Surrogate-model predictions

surrogate HSE06 predicts that a vacancy on the indium site paired with an extra, interstitial zinc atom in InGaZnO4 in P2/m (an ordered alloy) has a binding energy (positive if they attract) (v_In(-2) + Zn_i(+2) → v_In–Zn_i(0)) of 4.35 eV. ML-HSE06 gives the nearest-neighbour configuration of Te on the O sublattice and Be substituting for In in bixbyite In2O3 a complex binding energy for total charge +1 of 2.5 eV. surrogate HSE06 predicts that the 1NN complex of one K atom in an interstitial position with the Y-on-Al substitution in sapphire (Al2O3) has a Fermi-level-dependent binding energy at the valence band's top of -0.24 eV. surrogate HSE06 predicts that substitutional C on the Ce site next to the F interstitial in ceria (CeO2) in Fm-3m has a complex binding energy, C_Ce(-2) + F_i(-1) → C_Ce–F_i(-3) of 0.75 eV. ML-HSE06 gives the K_i-Li_i pair in beta-Ga2O3 in C2/m a binding energy for E_F pinned at the host's own trapped hole's level of -0.19 eV. ML-HSE06 gives a complex of a Ge atom occupying a Zn site and Si replacing an O atom in wurtzite ZnO a binding energy for Ge_Zn(+1) + Si_O(0) → Ge_Zn–Si_O(+1) of 0.96 eV. estimated HSE06 gives S on the O sublattice and a single I atom replacing O on neighbouring sites in argutite (GeO2) a stabilization energy of the pair in I_O(+1) + S_O(0) → I_O–S_O(+1) of 0.35 eV. ML-predicted HSE06 predicts that a single Mn atom replacing Sn next to the P-on-Sn substitution in α-SnO in P4/nmm has a E_B (neutral) of 0.52 eV. ML-predicted HSE06 gives the Ta-on-Al substitution in the first coordination shell of N occupying one O site in rhombohedral LaAlO3 in R-3c a stabilization energy of the pair in N_O(0) + Ta_Al(+2) → N_O–Ta_Al(+2) of 0.19 eV. estimated HSE06 gives substitutional Ge on the Sr site and the Cu interstitial on neighbouring sites in tetragonal SrTiO3 in I4/mcm a E_B (neutral) of 0.67 eV. estimated HSE06 predicts that Br on As's site next to In on Ga's site in zinc-blende GaAs in F-43m has an energy lowering upon pairing, Br_As(+2) + In_Ga(0) → Br_As–In_Ga(+2) of 0.09 eV. ML-HSE06 predicts that As on B's site next to P on B's site in zinc-blende BAs has a binding energy when E_F lies at mid-gap of 0.01 eV. ML-predicted HSE06 predicts that P on O's site next to a vacancy of Hf in baddeleyite-type HfO2 has a binding energy (positive if they attract) (between neutral defects) of 7.14 eV. ML-predicted HSE06 gives the Na_Si-N_i pair in 4H-SiC in P63mc a binding energy (attraction positive) for Na_Si(-1) + N_i(0) → Na_Si–N_i(-1) of 2.01 eV. estimated HSE06 gives N substituting for Si next to an O interstitial in SiGe, ordered as zinc blende (the real alloy is random) a binding energy with pair and constituents neutral of 0.68 eV. ML-predicted HSE06 gives a nearest-neighbor pair of interstitial Li and Bi at a Si site in silicon a binding energy of the pair in charge state 0 of 0.18 eV. surrogate HSE06 gives a nearest-neighbor pair of an extra, interstitial manganese atom and magnesium substituting for zirconium in m-ZrO2 a binding energy of the complex formed via Mg_Zr(-2) + Mn_i(+2) → Mg_Zr–Mn_i(0) of 1.71 eV. ML-HSE06 predicts that Al on Mo's site next to B on Mo's site in 2H-MoS2 in P63/mmc has a complex binding energy with E_F at mid-gap of 0.17 eV. estimated HSE06 gives the V_N-C_i pair in wurtzite AlN a binding energy associated with v_N(+1) + C_i(-2) → v_N–C_i(-1) of 3.7 eV. ML-HSE06 predicts that the first-neighbour pair formed by Te at a site normally held by O and one Zr atom in place of a host La atom in hexagonal La2O3 has a charge-conserving binding energy for Te_O(0) + Zr_La(-1) → Te_O–Zr_La(-1) of 1.08 eV. surrogate HSE06 predicts that the Ca_Si-S_O complex in α-quartz SiO2 has a charge-conserving binding energy for Ca_Si(-2) + S_O(0) → Ca_Si–S_O(-2) of 0.66 eV. surrogate HSE06 gives Ca on Zn's site next to Cl on S's site in zinc-blende ZnS a binding energy of the +1 complex of 0.23 eV. ML-HSE06 gives the Sr_W-K_i pair in 2H-WSe2 in P63/mmc a binding energy (Fermi level at the conduction band's bottom) of 1.19 eV. surrogate HSE06 predicts that Ga substituting for Ti next to an interstitial Cu atom in anatase TiO2 has a binding energy (positive if they attract) (Ga_Ti(-1) + Cu_i(+1) → Ga_Ti–Cu_i(0)) of 0.32 eV.